# A fitted model's guesses for possibly hypothetical materials (not first-principles results)

ZnIr2Au3Se3 in F-43m | ML-r²SCAN | formation energy: -0.01 eV/atom
amorphous La53Sb25Al22 oxide | ML-r²SCAN (remark: a learned potential made the glass) | predicted band gap Eg including band-tail states: 3.66 eV
NdPdTl in P-62m | ML-r²SCAN | formation energy: -0.74 eV/atom
Ba2Ti3Sb3 in Pmn21 | ML-r²SCAN | predicted electronic band gap: 0.00 eV
Co3(PO4)2·H2O in P21/c | ML-r2SCAN+U | CBM effective mass: 33 m0
Ba4NbPO9 in Pmc21 | ML-r²SCAN (remark: without LO-TO splitting) | highest Γ-point phonon frequency: 977 cm^-1
CsRu(CN)3 in Fm-3m | ML-r2SCAN+rVV10 | hole effective mass mh*: 1.23 m0
C12H12BrNSe in P-1 | ML-r2SCAN+rVV10 | hole effective mass mh*: 6.6 m0
amorphous Ga0.9Sr0.1O1.45 on Si | ML-r2SCAN with hybrid band edges (remark: a learned potential made the glass; this method failed a lab check) | CBO (Ga0.9Sr0.1O1.45 relative to Si): -0.35 eV
BaF2(110) covered by Ir(111) | ML-r2SCAN+rVV10 with HSE06 band edges | barrier height ΦBn: 4.55 eV
Al0.0625Ga0.9375As0.3125P0.6875/GaAs interface grown on GaP(110) | ML-HSE06 + spin-orbit coupling (remark: this method failed a lab check) | VBO (Al0.0625Ga0.9375As0.3125P0.6875 relative to GaAs): -0.54 eV
a-SiO2/a-HfO2 heterostructure with a ternary oxide interlayer of 75 cation% Na and 25 cation% Mg | ML-r²SCAN (remark: a learned potential made the glass; this method failed a lab check; the HfO2 is largely crystalline) | ΔVT: -1.325 V
ZnGa2HfS6 in P-1 | ML-r2SCAN and r2SCAN+rVV10 | static dielectric constant: 13.5
KTa0.25Nb0.75O3/KTaO3 interface grown on NaNbO3(001) | an ML model of a dielectric-dependent hybrid + spin-orbit coupling (remark: this method failed a lab check) | CBO (KTaO3 relative to KTa0.25Nb0.75O3): 0.59 eV
Rh2SnGe in Pmc21 | ML-r2SCAN+rVV10 | predicted electronic band gap: 0.00 eV
non-crystalline Lu2O3-La2O3 (molar ratio 70:30) | ML-r2SCAN+rVV10 (remark: a learned potential made the glass) | density: 8.22 g cm⁻³